Task: estimate the ML-r2SCAN meta-GGA result for amorphous Al66Y22Si12 oxide (remark: a learned potential made the glass).
Answer: total dielectric constant (electronic + ionic) 10.0

Task: estimate the ML-r2SCAN meta-GGA result for the (113) facet of tetragonal Au₈Mg₂As (P4/mmm, no. 123).
Answer: work function Φ 4.75 eV

Q: What does ML-RPBE give for the (11-1) facet of monoclinic PrPt₂B₂C (Cm, no. 8)?
A: The adsorption energy of atomic hydrogen at the GGA-RPBE level is -0.51 eV.

Task: estimate the ML-DD-RSH-CAM with spin-orbit coupling result for monoclinic Cd₃SeO₆ (P2₁/c, no. 14).
Answer: predicted energy band gap 3.30 eV

Q: What does ML-r2SCAN+rVV10 give for monoclinic FrLiCdO₂ (C2/m, no. 12)?
A: The enthalpy of formation is -1.47 eV per atom.

Q: What does ML-r2SCAN on a learned potential's paths give for oxygen diffusion via vacancies in tetragonal YBi₂O₄Se (P4/mmm, no. 123) (path: the easiest)?
A: The migration energy is 0.47 eV.

Q: What does ML-HSE06 hybrid DFT give for orthorhombic Mn₃Zn₉Po₈As₄ (Immm, no. 71)?
A: The predicted energy band gap is 0.62 eV.

Task: estimate the ML-r2SCAN+rVV10 result for Fm-3m ScN(100) on I41/a HfGeO4(001) (remark: this method failed a lab check).
Answer: work of interfacial separation 1.19 J/m²

Q: What does ML-r2SCAN+rVV10 with HSE06 band edges give for the MgAl₂O₄(001)/Os(0001) interface?
A: The n-type Schottky barrier is 3.67 eV.

Q: What does ML-r2SCAN+rVV10 give for single-layer WS₂ supported on Ir(111)?
A: The rigid work of separation is 1.19 J/m².

Q: What does ML-r2SCAN meta-GGA give for a neutral vacancy on the germanium sublattice (V(Ge)) in monoclinic Ge₃Pt₄ (C2/m, no. 12) (Ge-rich conditions)?
A: The ΔEf is 1.16 eV.

Q: What does ML-r2SCAN+U and HSE06 give for orthorhombic Ga₃Se₅F (Pmn2₁, no. 31)?
A: The high-frequency relative permittivity is 5.72.

Task: estimate the ML-r2SCAN with hybrid band edges result for amorphous Zr0.7Tb0.3O1.85 on GaN (remark: a learned potential made the glass; this method failed a lab check; 4f levels left out).
Answer: ΔEc (Zr₀.₇Tb₀.₃O₁.₈₅ minus GaN) 1.40 eV

Q: What does an ML model of the study of a defect (r2SCAN, against HSE06's band edges) give for a lithium dopant on a cadmium site (Li(Cd)) in tetragonal CdZnSi₂P₄ (I-4, no. 82) (remark: further charges may be stable)?
A: The defect formation energy at mid-gap under the most favorable growth conditions is 0.25 eV.

Q: What does ML-r2SCAN meta-GGA give for Ba2Zr2Be (Cmmm)?
A: The enthalpy of formation is 0.16 eV per atom.

Q: What does ML-r2SCAN meta-GGA give for Ti2Ga on diamond(001)?
A: The interface energy E_int is 2.99 J/m².

Task: estimate the ML-r2SCAN+rVV10 with HSE06 band edges result for the FeSi(110)/MgB₉N(10-11) heterointerface.
Answer: valence band lineup (FeSi measured from MgB₉N) 0.51 eV

Q: What does ML-r2SCAN with HSE06 band edges give for Ni on Cd's site in Cd3BeTe4 (P-43m) (remark: further charges may be stable)?
A: The E(0/−1) - E_VBM is 1.16 eV.

Q: What does ML-r2SCAN meta-GGA give for the largely disordered Mg₃Ru/a-HfO₂ interface, interfacial oxygen 4.5 nm⁻² (remark: a learned potential made the glass; this method failed a lab check)?
A: The effective work function of the metal on the dielectric is 3.50 eV.

Task: estimate the ML model of a dielectric-dependent hybrid + spin-orbit coupling result for the La₀.₅Bi₀.₅Sc₀.₇₅In₀.₂₅O₃/LaScO₃ heterojunction on a (001) LSAT substrate (remark: this method failed a lab check).
Answer: valence band lineup (La₀.₅Bi₀.₅Sc₀.₇₅In₀.₂₅O₃ measured from LaScO₃) 0.87 eV

Task: estimate the ML-r2SCAN+U result for MnCoP2O7 (P1).
Answer: electron band mass 28 m_e

Q: What does ML-r2SCAN with HSE06 band edges give for Sb on Sn's site in Cu2HgSnS4 (Pmn21) (remark: further charges may be stable)?
A: The E(+1/0) - E_VBM is 0.65 eV.

Q: What does ML-r2SCAN meta-GGA give for orthorhombic FrHfSN (Pca2₁, no. 29)?
A: The hole effective mass is 1.32 m_e.

Task: estimate the ML-r2SCAN meta-GGA result for orthorhombic Hf₃In₄Ge₄ (Immm, no. 71).
Answer: predicted energy band gap 0.00 eV

Q: What does ML-r2SCAN+U+rVV10 give for trigonal RbPbVCl₆ (P312, no. 149)?
A: The hole effective mass is 5.1 m_e.

Q: What does ML-r2SCAN meta-GGA give for trigonal KLu(SeO₃)₂ (P-31m, no. 162)?
A: The electron band mass is 1.67 m_e.

Q: What does ML-r2SCAN+rVV10 give for Au(111) grown on Rb₂HgO₂(001) (remark: this method failed a lab check)?
A: The work of interfacial separation is 0.42 J/m².

Q: What does ML-r2SCAN meta-GGA give for tetragonal Zn₂HfON₂ (I-4m2, no. 119)?
A: The electronic contribution to the dielectric constant from r2SCAN is 5.36.

Q: What does ML-r2SCAN meta-GGA give for monoclinic Mg₂CoV₂O₈ (Cc, no. 9)?
A: The incompressibility is 118 GPa.

Task: estimate the ML-r2SCAN+rVV10 result for the (100) facet of orthorhombic Sc₂TiO (Cmmm, no. 65).
Answer: E_surf 1.52 J/m²

Task: estimate the ML-r2SCAN meta-GGA result for orthorhombic Al₆Mo₅Mg (Immm, no. 71).
Answer: predicted energy band gap 0.00 eV

Task: estimate the ML-HSE06 + spin-orbit coupling result for Cd0.4375Mg0.5625S0.4375Se0.5625/AlAs0.4375Sb0.5625 on InP(001) (remark: this method failed a lab check).
Answer: conduction band lineup (AlAs₀.₄₃₇₅Sb₀.₅₆₂₅ measured from Cd₀.₄₃₇₅Mg₀.₅₆₂₅S₀.₄₃₇₅Se₀.₅₆₂₅) 0.58 eV